Estimates, from a fitted model

For each compound: ML-estimated Young's modulus E [GPa]; ML-estimated ΔH_f [eV per atom]; ML-estimated bulk modulus [GPa]
Ni4Sb9.67Sn2.33 = 105 -0.21 81
Ta5Sb3 = 156 -0.23 136
N0.02C0.98 [R-3m] = 221 0.02 111
PdNi4La = 161 -0.36 136
Ti0.25Sn0.75B1.97 = 259 -0.17 147
Ni4MnB2P = 220 -0.41 201
Co9ErLaP6 = 242 -0.8 175
Tm0.24Y2.76Si5 = 136 -0.71 91
Y4ZrC5 [Fm-3m] = 208 -0.65 137
ScSCo2Sb2 = 164 -0.73 114
Al0.22Ta0.3036Fe0.45Ru0.0264 = 310 -0.32 208
Ti3Si3GeC5 = 261 -0.43 167
Ta0.7Fe0.3 = 251 -0.08 223
Os2V5 = 319 -0.35 257
Fe2.97Ge1.03N0.95 = 234 -0.14 192
Co2Mn0.6Al1.4 = 247 -0.41 174
OCaAuSn = 70 -1.4 70
Au0.9Cu0.1 = 85 0.00 174
Ti0.252Mo0.028Ta0.69V0.03C = 506 -0.78 313
Ni2.94Co0.06C = 184 0.02 215
Nb4CeBr4O = 61 -1.4 44.0
CrH6N10O = 24.1 0.01 17.3
Lu0.9Ca0.1 = 59 -0.07 42.6
TiAg4H4Ru [Fm-3m] = 97 -0.02 99
Cd7Sb = 32.4 -0.01 47.7
Pt3Pb4 = 78 -0.27 94
CuO12 [I4/mmm] = 25.7 -0.02 11.7
Cu2Ga0.02Ge0.98Se3 = 58 -0.30 51
Zr3C2 [Pnma] = 257 -1.0 168
Fe6Re7 = 385 -0.01 298
Sr3GeC2 = 64 -0.30 46.0
Pt2BaGe2 = 85 -0.8 83